| compound | space group | case | functional | remark | result |
|---|---|---|---|---|---|
| monoclinic NbAlBa<sub>4</sub>O<sub>8</sub> | P2<sub>1</sub>/c | - | ML-DFT (r2SCAN) | - | static dielectric constant ε<sub>0</sub> 23.3 |
| monoclinic BeMg<sub>2</sub>Y<sub>6</sub>Sb<sub>10</sub>O<sub>27</sub> | P2<sub>1</sub> | - | ML-DFT (r2SCAN) | - | enthalpy of formation -2.41 eV/atom |
| tetragonal Sn | I4<sub>1</sub>/amd | dilute In solute | ML-DFT (r2SCAN) | - | E<sub>sol</sub> relative to the pure solute element 0.16 eV |
| hexagonal GaSb | P6<sub>3</sub>mc | antimony-site silver (AgSb) | ML-hybrid DFT (HSE06) | further charges may be stable | (+/0) thermodynamic transition level above the valence band edge 0.01 eV |
| orthorhombic Ca<sub>2</sub>OSe | Pmmn | (100) facet, from the bulk band edges | ML-DFT (r2SCAN) | - | ionization energy 4.46 eV |
| tetragonal AlFe<sub>2</sub>CuTe<sub>4</sub> | I-42m | - | ML-r²SCAN+rVV10 | - | compression modulus 54 GPa |
| hexagonal CdSe(11-20) grown on tetragonal BaTiO<sub>3</sub>(110), fit 2 | - | - | ML-r²SCAN+rVV10 | this method failed a lab check | work of interfacial separation 0.72 J/m2 |
| Cm InGa3N4(010) [wurtzite (11-20)] on Ibam SiS2(110), fit 2 | - | - | ML-r²SCAN+rVV10 | this method failed a lab check | work of interfacial separation 0.31 J/m2 |
| non-crystalline Ti<sub>24.1</sub>Al<sub>5.8</sub>Bi<sub>2.4</sub>Nb<sub>2.1</sub>O<sub>65.6</sub> | - | - | ML-r²SCAN+rVV10 | a learned potential made the glass | formation energy -3.15 eV/atom |
| Fm-3m NaH(100) on Immm Ti3B4(001) | - | - | ML-r²SCAN+rVV10 | this method failed a lab check | work of interfacial separation 1.12 J/m2 |
| triclinic Sn<sub>3</sub>Ga<sub>2</sub>Cd<sub>3</sub>O<sub>12</sub> | P1 | - | ML-r²SCANh | - | static dielectric constant ε<sub>0</sub> 15.6 |
| tetragonal MgCuCsS<sub>2</sub> | I-4m2 | neutral sulfur-site vacancy (VS), S-rich | ML-DFT (r2SCAN) | - | defect formation energy 4.02 eV |
| tetragonal PdSn<sub>4</sub>Ba<sub>11</sub>O<sub>16</sub> | I4/mmm | - | ML-DFT (PBEsol) | - | predicted electronic band gap 0.00 eV |
| tetragonal Al<sub>3</sub>YAs<sub>4</sub> | I-42m | (100) facet | ML-DFT (r2SCAN) | - | specific surface energy 0.63 J/m2 |
| orthorhombic Sn<sub>2</sub>Ti<sub>5</sub>H<sub>8</sub> | Cmmm | - | ML-r²SCAN, from the Fermi surface | - | directionally averaged Drude plasma energy 2.51 eV |
| SrAu2(SO4)4 | C2/m | - | ML-DFT (r2SCAN) | - | effective mass of a hole (m*<sub>h</sub>) 7.3 m0 |